Machine-learning estimates, not calculations

compound & space group & system & functional & pair binding energy for neutral defects (isolated defects minus complex) [eV] \\
\hline
monoclinic hafnium dioxide & P21/c & complex of a substitutional Cu impurity at the Hf site and a substitutional N impurity at the O site & ML-HSE06 & 3.43 \\
3C-SiC & F-43m & B on Si's site next to interstitial Mn & surrogate HSE06 & 3.24 \\